Approximate values: calculated results with some random noise added.

This section concerns the Ti(Si)-O(C) associate in 4H-SiC, whose complex binding energy for neutral defects (energy released on pairing) in approximate hybrid DFT (HSE06) is about 1.5 eV.
This section concerns the Zn(Ga)-Si(Ga) associate in GaN, whose complex binding energy for neutral defects (energy released on pairing) in approximate hybrid DFT (HSE06) is 3.4 eV.
For the F(O)-B(Si) associate in sinoite (Si2N2O) (remark: the host may rearrange around F_O(0)), the complex binding energy for neutral defects (energy released on pairing) expected from approximate hybrid DFT (HSE06) is 6.4 eV.
Approximate hybrid DFT (HSE06) | Ca on Zr's site next to Ca on Zr's site in monoclinic ZrO2 (P21/c) (remark: the host may rearrange around Ca_Zr–Ca_Zr(0); the host may rearrange around Ca_Zr(0)) | complex binding energy for neutral defects (energy released on pairing) | 0.6 eV
The complex binding energy for neutral defects (energy released on pairing) that approximate hybrid DFT (HSE06) assigns to the P(Si)-P(Si) associate in hafnon (HfSiO4) is 2.66 eV.
Turning to the Si(Ge)-Ga(Ge) associate in rutile GeO2, the approximate hybrid DFT (HSE06) complex binding energy for neutral defects (energy released on pairing) amounts to 0.0 eV.
For a system consisting of Sn on Si's site next to interstitial Li in α-quartz SiO2 (P3221), the approximate hybrid DFT (HSE06) complex binding energy for neutral defects (energy released on pairing) is 2.36 eV.
The table lists the approximate hybrid DFT (HSE06) complex binding energy for neutral defects (energy released on pairing) for the V(In)-Li(Zn) associate in InGaZnO4 (P2/m, no. 10, ordered alloy phase) (remark: Li_Zn–v_In(0) can rearrange into a lower defect; the host may rearrange around Li_Zn–v_In(0); Li_Zn–v_In can rearrange into a lower defect; the host may rearrange around v_In(0)) as 0.30 eV.
